* YCoIrB<sub>2</sub> in I-4m2: ML-r2SCAN ħω_p 4.4 eV
* CuCoRhGa2 in P21/m: ML-r2SCAN ħω_p 3.4 eV